| Crystal | Space group | Case | Theory | Remark | Result |
|---|---|---|---|---|---|
| CrPd5As | P4/mmm | - | ML-r²SCAN | - | bulk modulus B0 160 GPa |
| amorphous Hf0.77Zr0.16B0.07O1.965 | - | - | ML-r2SCAN+rVV10 | a learned potential made the glass | energy of formation from the elements -3.66 eV/atom |
| amorphous Zr0.58Sr0.33Si0.09OxNy (N/(N+O) = 0.42) | - | - | ML-r2SCAN with HSE06's shift | a learned potential made the glass; this method failed a lab check | estimated Tauc optical gap 3.33 eV |
| Mn3Ni4Sb2O12 | C2/c | - | ML-r2SCAN+U | - | CBM effective mass 0.37 m0 |
| BeGa2Si2O8 | Cm | - | ML-r2SCAN, without spin-orbit coupling, averaged at 300 K, over all directions | - | mean hole effective mass mh* 5.2 m0 |
| Ca4Mn3HfO12 | R-3m | - | ML-r2SCAN+U and HSE06 | - | εs 35.5 |
| monoclinic tin(IV) selenite | P2_1/c, #14 | Ho atom occupying a Sn lattice site, Δμ at the growth limit of lowest defect ΔHf | ML-r2SCAN with HSE06 band edges | further charges may be stable | E_form (EF at midgap) 1.14 eV |
| amorphous La49Ta28Hf23 oxide | - | - | ML-r²SCAN | a learned potential made the glass | ε(0) 21.8 |
| Zr3IrNiPdAl3 | P-6 | - | ML-r²SCAN | - | shear modulus G 67 GPa |
| amorphous B30Fe62W8 | - | - | ML-r²SCAN | a learned potential made the glass; the modulus is about 15% above a fully relaxed glass's | Young's modulus E 208 GPa |
| K2TlAs | P21/m | Tl and K on each other's sites, charge: 0 | ML-r2SCAN+rVV10 | - | defect formation energy E_form of a closely spaced antisite pair 0.91 eV |
| MnScN2 | P21/c | - | ML-GGA-PBEsol | - | electron-phonon resistivity at 300 K 81 μΩ cm |
| La(111)/orthorhombic perovskite-structured LaScO3(100) interface | - | - | ML-r2SCAN+rVV10 with HSE06 band edges | - | n-type Schottky barrier 1.34 eV |
| junction between ZnxMg1−xTe (x = 0.5625) and GaAs1−xSbx (x = 0.75) on a (110) InAs substrate | - | - | ML-HSE06 + spin-orbit coupling | this method failed a lab check | valence band lineup (Zn0.5625Mg0.4375Te measured from GaAs0.25Sb0.75) -0.96 eV |
| Cs2Tl2OsO6 | C2/m | - | ML-r²SCAN | - | hole effective mass mp* 1.22 m0 |
| La2Ni3Sb4 | P-4m2 | - | ML-r²SCAN | - | ΔEf -0.78 eV/atom |
| Mg6Zr7Ta2Ir6 | P4/mmm | - | ML-r²SCAN | - | shear modulus G 57 GPa |
| C dissolved in Ni at 850 K | - | - | ML-r²SCAN | - | free energy of solute segregation to grain boundaries -0.79 eV |
| amorphous Al52Se31Y17 oxide | - | - | an ML model of a learned potential | - | mass per unit volume 3.68 g/cm3 |
| Si covered by amorphous Sc0.7B0.3O0.91N0.39 | - | - | ML-r2SCAN with hybrid band edges | a learned potential made the glass; this method failed a lab check | conduction band offset (Sc0.7B0.3O0.91N0.39 relative to Si) 1.54 eV |
| NaSc2AsS2 | R3m | V_As center, at the defect's most favorable μ limit | ML-r2SCAN with HSE06 band edges | further charges may be stable | E_form (EF at midgap) 0.34 eV |
| amorphous Ti0.59Sn0.41O2 | - | - | ML-r2SCAN+rVV10 | a learned potential made the glass | Young's modulus E 124 GPa |
| TiNiGe2 | P4/mmm | - | ML-r2SCAN, quasi-harmonic to first order | - | r²SCAN orientation-averaged coefficient of linear thermal expansion at 300 K 13.5 ×10⁻⁶ K⁻¹ |
| PbTiO3/LaScO3 on KTaO3(001) | - | - | an ML model of a dielectric-dependent hybrid + spin-orbit coupling | this method failed a lab check | valence band lineup (PbTiO3 measured from LaScO3) 1.05 eV |